# Predictions of a model fitted to DFT for known or invented materials

Compound	Symmetry	Case	Functional	Remark	Acceptor ionization energy (0/-) [eV]
Ca5GeSb2	Pnma	Sb vacancy	ML-DD-RSH-CAM	further charges may be stable	1.04
MgHfN2	R-3m	Li on Mg's site	ML-DD-RSH-CAM	further charges may be stable	0.00
SrGa2S4	Fddd	Ga on Sr's site	ML-r2SCAN+rVV10 with HSE06 band edges	further charges may be stable	1.62
cation-ordered rock-salt Li3NbO4	-	W on the Nb site (WNb)	ML-r2SCAN with HSE06 band edges	further charges may be stable	4.88
β-HNSr	-	C on the N site (CN)	ML-r2SCAN with HSE06 band edges	further charges may be stable	1.62
CdS3	P-421m	S vacancy	ML-HSE06	further charges may be stable	2.07
ZnTiO3	R-3	Zn on Ti's site	ML-HSE06	further charges may be stable	0.98
triclinic Bi2O21S6	P-1, No. 2	C on the O site (CO)	ML-r2SCAN with HSE06 band edges	further charges may be stable	3.19